Rough figures, taken from calculations and perturbed at random.

This section concerns fluorine interstitial migration in wurtzite ZnO (q=-1), whose energy barrier for migration within the (0 0 1) plane in approximate r²SCAN is about 0.45 eV.
For the Ba_Hf-Y_Hf complex in monoclinic HfO2, approximate HSE gives the pair binding energy for Fermi level at the conduction band minimum (> 0 is attractive) as about -0.5 eV.
When an interfacial Pb_Ge or Pb_Si defect in the Si0.75Ge0.25/Si(110) heterostructure (1.19×10¹⁴ per cm²) (remark: the alloy is an ordered stand-in) is treated with approximate r²SCAN, the partitioning energy (bulk Si0.75Ge0.25 minus bulk Si) is -0.02 eV.
Turning to the Be_Ga-Zn_Ga complex in beta-Ga2O3 (C2/m, monoclinic) (remark: the host may rearrange around Be_Ga–Zn_Ga(+1)), the approximate HSE (+1/0) donor level above the valence band amounts to 0.25 eV.
The approximate HSE result for the pair binding energy for Fermi level at the conduction band minimum (> 0 is attractive) of C on O's site next to N on O's site in monoclinic HfO2 (P21/c) (remark: a level of C_O–N_O may be missing) is about -0.5 eV.
Applied to a HfS2/Cu2WS4 heterobilayer, approximate r2SCAN+rVV10 with HSE06 band edges gives the conduction-band edge of HfS2 above that of Cu2WS4 as about -0.87 eV.
Note on the Si2N2O(110)/GaP(110) heterointerface: valence-band edge of Si2N2O above that of GaP with approximate r2SCAN+rVV10 with HSE06 band edges is -1.95 eV.
For the energy barrier for migration within the (0 0 1) plane for diffusion of the Bi_Si-V_Si complex in 4H-SiC (q=-2, unpaired electrons: 1), the approximate r²SCAN value is about 3.4 eV.
The table lists the approximate r2SCAN+rVV10 with HSE06 band edges valence-band edge of Ge above that of MgAs4 for the Ge(110)/MgAs4(100) heterointerface as 0.5 eV.
System: MgMoN2(0001) deposited on LiB3O5(100); functional: approximate r2SCAN+rVV10; work of interfacial separation: 1.6 J/m².
With the approximate r2SCAN (VASP, relaxed, spin orbit: False) functional, the electron Schottky barrier shift ΔφBn for Sb in place of Ge in the film of an a-Ti0.50(Si,Ge)0.50-on-Si0.5Ge0.5 contact (site 20 of wide sample 6, coordination 7 Ti + 1 Ge + 1 Si) works out to 0.02 eV.
[approximate r2SCAN+rVV10 with HSE06 band edges] The conduction-band edge of WSi2N4 above that of WSeS for WSi2N4 on WSeS is about 1.30 eV.
For diffusion of the Nb_Ru-V_Ru complex in hcp Ru, we find the approximate r²SCAN binding energy of the solute-vacancy pair (positive when bound) to be about 0.2 eV.
Next is the Cd_Ga-Mn_Ga complex in alpha-GaN, where approximate HSE puts the pair binding energy for neutral defects (> 0 is attractive) at 0.6 eV.
What does approximate HSE give for the three-dimensional migration energy of Sn migration by the interstitial mechanism in C (Fd-3m, diamond-cubic, charge +2) (remark: r2SCAN's barrier changed by -0.55 eV from the smaller supercell to the larger, so it may not be converged in the cell's size; In r2SCAN a form with the displaced host atom further from the guest, or the host further rearranged, lies up to 0.5 eV below the lowest compact form)? about 4.33 eV.
Here the energy to transfer the dopant from the In0.5Ga0.5As interior to the interface for substitutional Sc on the Al, Ga or In site at the In0.5Al0.5As/In0.5Ga0.5As(001) heterointerface (1.44×10¹⁴ per cm²) is given by approximate r²SCAN as about 0.0 eV.
For the binding energy of the solute-vacancy pair (positive when bound) for diffusion of the Ge_Al-V_Al complex in fcc Al, the approximate r²SCAN value is 0.1 eV.
Entry for interfacial Na_i in Si0.75Ge0.25/Si(110) (1.19×10¹⁴ per cm²) (remark: the alloy is an ordered stand-in): approximate r²SCAN energy to transfer the dopant from the Si0.75Ge0.25 interior to the interface = 0.0 eV.
